Predictions of a model fitted to DFT for known or invented materials (not calculations).

Formula; Space group; Case; Functional; Remark; Transition level above valence band (+1/0) [eV]
HgAsP; P3m1; P vacancy; ML-HSE06 hybrid DFT; further charges may be stable; 0.21
Lu2ZnS4; P-1, #2; S on the Zn site; ML-r²SCAN with HSE06 band edges; further charges may be stable; 0.67
Ti2FePtSb2; I-42d; Cr on Sb's site; ML-r²SCAN with HSE06 band edges; further charges may be stable; 0.41
Cd(OH)Cl; P-3m1; interstitial H; ML-DD-RSH-CAM; further charges may be stable; 4.97
LaK3As2O8; I41/amd, #141; O vacancy defect; ML-r²SCAN with HSE06 band edges; further charges may be stable; 1.93
Ce3N4; I-43d, #220; O incorporated on the N sublattice; ML-r²SCAN with HSE06 band edges; further charges may be stable; 1.72
Ca2MgBi2; Cmc21; Bi vacancy; ML-HSE06 hybrid DFT; further charges may be stable; 0.76
GaLiGe; F-43m, #216; Ge self-interstitial; ML-r²SCAN with HSE06 band edges; further charges may be stable; 0.27
BaIn2O4; P21/c; Er on Ba's site; ML-DD-RSH-CAM; "further charges may be stable; 4f levels left out"; 3.75
C8H9N3; P21/c, #14; C on the N site; ML-HSE06 hybrid DFT; further charges may be stable; 0.40
MgMoO4·H2O; P-1, #2; Mn incorporated on the Mg sublattice; ML-DD-RSH-CAM; further charges may be stable; 3.51
WInN3; P21, #4; W self-interstitial; ML-DD-RSH-CAM; further charges may be stable; 2.63
CdZnTe2; Cm; In on Cd's site; ML-HSE06 hybrid DFT; further charges may be stable; 1.77
ordered Mg0.125Zn0.875O; P3m1, #156; C incorporated on the O sublattice; ML-HSE06 hybrid DFT; further charges may be stable; 1.34
C6H3Cl2OIn; P21/c, #14; O vacancy defect; ML-HSE06 hybrid DFT; further charges may be stable; 0.71
PdNd2BaO5; P4/mbm, #127; interstitial H; ML-HSE06 hybrid DFT; "further charges may be stable; 4f levels left out"; 2.85
SrBa3Ge2O8; P-3m1, #164; Ge on the Sr site; ML-HSE06 hybrid DFT; further charges may be stable; 2.47
beryllium sulfide (BeS); F-43m, #216; Al incorporated on the Be sublattice; ML-r²SCAN with HSE06 band edges; further charges may be stable; 3.97
TiZrCa2Si2O10; P-1, #2; Nb incorporated on the Zr sublattice; ML-HSE06 hybrid DFT; further charges may be stable; 3.95
TlLuTe2; R-3m; Zr on Lu's site; ML-r²SCAN+rVV10 with HSE06 band edges; further charges may be stable; 0.24
WY6O12; R-3, #148; O vacancy defect; ML-HSE06 hybrid DFT; further charges may be stable; 4.00
Zn5MgO6; C2/m, #12; Zn self-interstitial; ML-HSE06 hybrid DFT; further charges may be stable; 3.18
Hf2Zr3O10; P42/mcm; interstitial H; ML-r²SCAN with HSE06 band edges; further charges may be stable; 3.88
tin diselenide (SnSe2); P-3m1, #164; Sb incorporated on the Sn sublattice; ML-HSE06 hybrid DFT; further charges may be stable; 0.83
VBi2CsO6; Cc, #9; Cs self-interstitial; ML-HSE06 hybrid DFT; further charges may be stable; 2.95
KLi4NbO5; P-1; Ba on K's site; ML-r²SCAN with HSE06 band edges; further charges may be stable; 4.71
Be3WN4; Pmn21; interstitial N; ML-DD-RSH-CAM; further charges may be stable; 1.91
Ag2MgGeS4; I-4; Al on Mg's site; ML-r²SCAN with HSE06 band edges; further charges may be stable; 2.34
lutetium niobate (LuNbO4); C2/c, #15; interstitial H; ML-DD-RSH-CAM; further charges may be stable; 4.59
samarium tantalum oxynitride (SmTaON2); P212121, #19; Si incorporated on the N sublattice; ML-r²SCAN with HSE06 band edges; "further charges may be stable; 4f levels left out"; 1.83
ZrHgBi2O6; R3, #146; Zr vacancy defect; ML-r²SCAN with HSE06 band edges; further charges may be stable; 0.90
Sn2S3O12; P-1, #2; F incorporated on the O sublattice; ML-HSE06 hybrid DFT; further charges may be stable; 2.59